Properties predicted by machine learning for possibly hypothetical materials (not simulated directly).

Q: What does ML-r2SCAN give for SrEu(OH)2I2 (space group P21)?
A: The energy of formation including the spin-orbit interaction is -2.01 eV atom⁻¹.

Q: What does ML-r²SCAN+rVV10 give for Ag3InTiSe4 (space group P-43m, cubic)?
A: The energy of formation including the spin-orbit interaction is -0.48 eV atom⁻¹.